Neural-network predictions for known or invented materials (not first-principles results):

We ran ML-DFT-r2SCAN on a Ta3Sb gate electrode on ZrO2, with 7 O/nm² at the interface (remark: a learned potential made the glass) and found that its unrelaxed interfacial separation energy per unit area is 2.52 J m⁻².
When a crystalline Ti3CrN4 gate electrode on HfO2 is calculated with ML-DFT-r2SCAN (remark: a learned potential made the glass), the unrelaxed interfacial separation energy per unit area is 1.78 J m⁻².